# Machine-learning estimates for possibly hypothetical materials (not first-principles results)

Compound; Space group; System; Functional; WF [eV]
Ga5Te3; Cmcm; (131) surface; ML-r²SCAN+rVV10; 4.51
Ti2CuP; Cmcm; (001) surface; ML-PBEsol; 4.13
Hf₃As₂(301) surface; P4/mbm, tetragonal; -; ML-r2SCAN; 3.75
Pd3Ga2; Imma; (013) surface; ML-r2SCAN; 4.67
Ca₃NiPt₃Au(001) surface; Cm, monoclinic; -; ML-PBEsol; 2.96
ScNi₉Ge₂(103) surface; P4/mmm, tetragonal; -; ML-r2SCAN; 4.39
In₂NbO₃(010) surface; P2, monoclinic; -; ML-r2SCAN; 3.78
K₃V₂ReAg₂₇Pt₆(103) surface; P4/nmm, tetragonal; -; ML-r2SCAN; 3.77
TaMo₃(110) surface; Pm-3m, cubic; -; ML-PBEsol; 4.55
Mg₃Ni₂₀Si₆(110) surface; Fm-3m, cubic; -; ML-r2SCAN; 4.47
Sc₂Ir₃Al₉(010) surface; Cmcm, orthorhombic; -; ML-r2SCAN; 3.68
Gd₂Ga₅Al₁₀Si₂(112) surface; I4/mmm, tetragonal; -; ML-r2SCAN; 4.11
MnV₄In₂Si₃Tc₄(111) surface; P1, triclinic; -; ML-r2SCAN; 4.26
CaYS₂(001) surface; P4/mmm, tetragonal; -; ML-r2SCAN; 1.89
USi₂(10-10) surface; P6/mmm, hexagonal; -; ML-PBEsol; 4.67
Zr₅P₇O₁₆(001) surface; Pbca, orthorhombic; -; ML-r2SCAN; 4.66
ScMg₇N₂(11-20) surface; P-3m1, trigonal; -; ML-r2SCAN; 3.46
BaMn₂Ge₂(101) surface; Fdd2, orthorhombic; -; ML-PBEsol; 3.29
Zr₂As₂Te(010) surface; P2₁/m, monoclinic; -; ML-r²SCAN+rVV10; 4.74
Zr₂Cr₂N₃(001) surface; C2/m, monoclinic; -; ML-r2SCAN; 3.75
ScHfV₄(110) surface; F-43m, cubic; -; ML-r2SCAN; 3.67
AlNi6Ge4Au; P6/mmm; (20-21) surface; ML-r2SCAN; 4.72
Th₂La₂Sn(211) surface; P4/mbm, tetragonal; -; ML-r²SCAN+rVV10; 3.17
Fe2TaW3O12; P-1; (001) surface; ML-r2SCAN; 4.36
Pt₇CdAl₂(110) surface; I4/mmm, tetragonal; -; ML-r2SCAN; 4.86
SrPtMgSc₂(001) surface; P4/nmm, tetragonal; -; ML-r2SCAN; 2.50
Ta2ReGa; P42/nbc; (100) surface; ML-r2SCAN; 4.07
La₅PtTe₄(103) surface; I4/mmm, tetragonal; -; ML-r²SCAN+rVV10; 2.92
Y₃AlO(151) surface; Cmcm, orthorhombic; -; ML-r2SCAN; 3.05
Mo5SiC2; I4/mcm; (101) surface; ML-r2SCAN; 4.26
V5GeSi2; I4/mcm; (112) surface; ML-PBEsol; 4.02
Li₃VGa₆(10-14) surface; R-3m, rhombohedral; -; ML-r²SCAN+rVV10; 3.79